Properties predicted by machine learning

ML-r2SCAN+rVV10 predicts that VIn5Cd2Rb8Te16 (P-42m) has a net spin moment of 0.000 μ_B/atom. ML-r2SCAN gives LaWN3 (lanthanum tungsten nitride) (Pna2_1) a net spin moment of 0.000 μ_B/atom.